At the ML-r²SCAN+rVV10 level, monoclinic Ca4SbAs3Se9S (P21) shows an estimated energy band gap of 1.4 eV.

At the ML-r²SCAN+rVV10 level, a Pbcn Mo2C(010)/Pnma Sb2Se3(100) junction (remark: this method failed a lab check) shows a W_sep of 2.3 J/m2.

At the ML-HSE06 + spin-orbit coupling level, In0.8125Ga0.1875As/In0.5Al0.5As0.5625Sb0.4375 on GaP0.25Sb0.75(110) (remark: this method failed a lab check) shows a ΔEc (In0.5Al0.5As0.5625Sb0.4375 relative to In0.8125Ga0.1875As) of 0.9 eV.

At the ML-r²SCAN+rVV10 with HSE06 band edges level, R3m MoS2(0001)/I-4 ZnGa2Se4(100) shows a ΔEv (MoS2 relative to ZnGa2Se4) of 1.3 eV.

At the ML-r²SCAN level, a (010)-oriented surface of orthorhombic La3ScO6 (Cmc21) (from the bulk band edges) shows an E_vac − E_VBM of 5.7 eV.

According to ML-r²SCAN, a (310)-oriented surface of monoclinic Ba3Ra2Ge2N6 (C2/c) has a surface energy γ of 0.6 J/m2.

According to ML-HSE06 + spin-orbit coupling, a Si0.3125Ge0.6875/Si0.875Ge0.0625Sn0.0625 heterostructure, (001) orientation, at the in-plane lattice constant of Si0.625Ge0.375 (remark: this method failed a lab check) has a ΔEc (Si0.875Ge0.0625Sn0.0625 relative to Si0.3125Ge0.6875) of -0.3 eV.

At the ML-r²SCAN level, amorphous SiO2/HfO2 with an oxide layer of 50% Gd and 50% Te (remark: a learned potential made the glass; this method failed a lab check; the HfO2 is largely crystalline) shows a ΔVth of -0.53 V.